{"compound": "ordered CuAl0.5In0.5(001) slab", "space_group": "C2/m, #12", "method": "ML-RPBE", "DFT (RPBE) adsorption energy for N* [eV]": 1.07}